Ca$_{2}$Zr$_{6}$Ni$_{3}$Sn$_{7}$Pd$_{3}$ (space group R3m, rhombohedral) by ML-r2SCAN => CB1–CB2 separation 0.08 eV
KFeGeO$_{4}$ (space group P2$_{1}$/m, monoclinic) by ML-r2SCAN => CB1–CB2 separation 0.05 eV